Output of a DFT surrogate for possibly hypothetical materials.

## Pt₂Si (101) [I4/mmm] on a B₆P (101̄1) [R3̄m] substrate
ML-r2SCAN+rVV10 with HSE06 band edges results
remark: this method failed a lab check
hole Schottky barrier: 1.5 eV

## Pnma Ni2Ge(001) on P63/mmc BN(0001), fit 2
ML-r2SCAN+rVV10 with HSE06 band edges results
remark: this method failed a lab check
hole Schottky barrier: 2.8 eV

## Cmmm Ta5B6(111) on Imma Zn2SnO4(001) [spinel (100)]
ML-r2SCAN+rVV10 with HSE06 band edges results
remark: this method failed a lab check
hole Schottky barrier: 2.7 eV

## I41/amd YSi2(001) on Pnnm FeAs2(101)
ML-r2SCAN+rVV10 with HSE06 band edges results
remark: this method failed a lab check
hole Schottky barrier: 0.7 eV

## PtGe₂ (010) [Pnnm] on a GaAs (110) [F4̄3m] substrate
ML-r2SCAN+rVV10 with HSE06 band edges results
remark: this method failed a lab check
hole Schottky barrier: 0.4 eV

## P6/mmm ScB2(11-20) on P21/c Ba2Bi2O5(100)
ML-r2SCAN+rVV10 with HSE06 band edges results
remark: this method failed a lab check
hole Schottky barrier: 2.3 eV

## Ag (100) [Fm3̄m] on a PbBr₂ (001) [Pnma] substrate
ML-r2SCAN+rVV10 with HSE06 band edges results
remark: this method failed a lab check
hole Schottky barrier: 2.7 eV

## MoP (101̄0) [P6̄m2] on a HgCdTe₂ (001) [P4̄m2] [zincblende (100)] substrate
ML-r2SCAN+rVV10 with HSE06 band edges results
remark: this method failed a lab check
hole Schottky barrier: 0.3 eV